Rough figures, taken from calculations and perturbed at random

Q: What does approximate HSE06 hybrid DFT give for a pair made of F at an interstitial site and O at an interstitial site in zinc-blende Si0.5Ge0.5 (an ordered alloy)?
A: The (+/−) CTL above the VBM is 0.21 eV.